Estimated by a model fitted to DFT

We ran surrogate r2SCAN+rVV10 on the R-3m KDyS2 (10-14)/Fm-3m Mg2Sn (110) interface and found that its separation work is 0.75 J/m². When the C2/m NbAs2 (20-1)/P21/m MoTe2 (001) interface is calculated with surrogate r2SCAN+rVV10, the separation work is 0.53 J/m². We ran surrogate r2SCAN+rVV10 on the P63/mmc WB2 (10-12)/P63/mmc TaS2 (0001) interface and found that its separation work is 1.46 J/m². We ran surrogate r2SCAN+rVV10 on the P-3m1 Sb2Te (0001)/I4/mcm Fe2B (001) interface and found that its separation work is 2.12 J/m². When the P63/mmc VP (10-10)/Pmmn CuTe (001) interface is calculated with surrogate r2SCAN+rVV10, the separation work is 0.46 J/m². We ran surrogate r2SCAN+rVV10 on the Fm-3m Al (111)/Fd-3m ScNi2 (111) interface and found that its separation work is 4.43 J/m². When the C2/m Sr2Ru3O10 (100)/Cmcm YGe (001) interface is calculated with surrogate r2SCAN+rVV10, the separation work is 2.97 J/m². We ran surrogate r2SCAN+rVV10 on Pm-3m Cu3Au(100) on P63/mmc Ti(0001) and found that its separation work is 4.34 J/m².